All results below come from a machine-learned surrogate that estimates what the named method would give; none is a calculation or measurement. Some random noise has been added.

Within the estimated r2SCAN+rVV10 approximation, the work of separation (relaxed separated slabs minus the joined interface, per unit area, with the impurity on its preferred side) for the RuAl(110)-on-MoB(112) (α-MoB structure) interface carrying Cr at 2.6 atoms per nm² (remark: this method has passed no lab check, and failed one on pairs that react) takes the value 4.2 J m-2.
Estimated relaxed interfacial work of separation for Pt(111) deposited over Mg at a dose of 5.8e14 cm^-2 on YOF(0001) (rhombohedral oxyfluoride structure) (remark: this method failed a lab check: a work of adhesion's change between two substrates) (estimated r2SCAN+rVV10): 1.43 J m-2.
Estimated r2SCAN predicts the interfacial work of separation (both surfaces relaxed, impurity retained by the one that binds it more strongly) for a layer of Al(111) on a substrate of TaSi2(11-21) (C40 structure) with an amount of C equivalent to 1/3 ML sandwiched between them (remark: not checked against measurements) to be 2.1 J m-2.
Q: What is the estimated r2SCAN+rVV10 relaxed separation energy per unit area for a layer of CuPd(110) on a substrate of YF3(001) (β-YF3 structure) with S at a dose of 9.2e14 cm^-2 sandwiched between them (remark: this method failed a lab check: a work of adhesion's change between two substrates)? A: about 0.6 J m-2.
Property: work of adhesion (energy per area to part the interface into relaxed surfaces, leaving the impurity where the energy is lower); system: a layer of Pd(001) on a substrate of RuO2(101) (rutile structure) with 6.2 atoms of Al per square nanometre sandwiched between them (remark: this method has passed no lab check, and failed one on pairs that react); estimated r2SCAN+rVV10 value: 2.6 J m-2.
The value we adopt for the estimated r2SCAN interfacial work of separation (both surfaces relaxed, impurity retained by the one that binds it more strongly) of B-ended ReB2(0001) (rhenium diboride structure) coated with Cu(111), with Cl at a dose of 7.9e14 cm^-2 at the boundary (remark: not checked against measurements) is 0.1 J m-2.
In this work, the relaxed separation work (lower of the values for leaving the impurity on the film or on the substrate) for Cu(001)/V2O5(001) (shcherbinaite structure) with H at 9.8 atoms per nm² between film and substrate (remark: not checked against measurements) at the estimated r2SCAN level is about 0.4 J m-2.
For the work of adhesion (energy per area to part the interface into relaxed surfaces, leaving the impurity where the energy is lower) for the Ni(111)/SnO2(110) (rutile structure) stack with B at 0.41 monolayer coverage between the layers (remark: this method failed a lab check: a work of adhesion's change between two substrates), the estimated r2SCAN+rVV10 value is 3.1 J m-2.
Question: For Ru(0001) on Si-ended La2SiO5(010) (X1 oxyorthosilicate structure) with 2/3 ML of Mg between them (remark: not checked against measurements), what is the work of separation (relaxed separated slabs minus the joined interface, per unit area, with the impurity on its preferred side) in estimated r2SCAN? Answer: about 1.06 J m-2.
For the relaxed separation energy per unit area of Nb(110) on HfSi2(111) (C49 structure) with 3.5e14 F atoms per square centimetre between them (remark: this method has passed no lab check, and failed one on pairs that react), estimated r2SCAN+rVV10 yields 2.7 J m-2.
